Compound & Space group & Case & Theory & Remark & Result \\
\hline
Cu & - & dilute Zn dopant & ML-r2SCAN meta-GGA & - & impurity solution energy relative to its pure element -0.26 eV \\
tetragonal HgMgS$_{2}$ (mercury magnesium sulfide) & P$\bar{4}$m2 & (001) face, from the bulk band edges & ML-HSE06 hybrid DFT & - & E$_{vac}$ − E$_{VBM}$ 6.49 eV \\
tetragonal Fe$_{4}$Ni$_{15}$As (iron nickel arsenide) & P4/mmm & (001) face & ML-r2SCAN meta-GGA & - & E$_{ads}$(H) from r2SCAN -0.55 eV \\
cubic RuAl(110) on a monoclinic Ca$_{3}$V$_{2}$O$_{8}$(201) substrate & - & - & ML-r2SCAN+rVV10 with HSE06 band edges & this method failed a lab check & Φ$_{Bn}$ 0.95 eV \\
Ti(10$\bar{1}$1)/1L MoSSe (Se side down) & - & - & ML-r2SCAN+rVV10 & - & work of separation without relaxation 2.58 J/m^2 \\
P63/mmc CuAlO2(11-20) on I-42d CuInSe2(103) & - & - & ML-r2SCAN+rVV10 with HSE06 band edges & - & ΔE$_{v}$ (CuAlO$_{2}$ relative to CuInSe$_{2}$) -0.97 eV \\
Os2PtAl & Fm-3m & (110) surface & ML-r2SCAN meta-GGA & - & E$_{vac}$ − E$_{F}$ 5.07 eV \\
tetragonal Li$_{3}$NpO$_{2}$F$_{5}$ & I4$_{1}$/amd & - & ML-HSE06 hybrid DFT & - & estimated VBM–CBM gap 3.60 eV \\